## RbTeF5 (Pnma), (011) surface
ML-DFT (r2SCAN) results
VBM depth below vacuum: 7.46 eV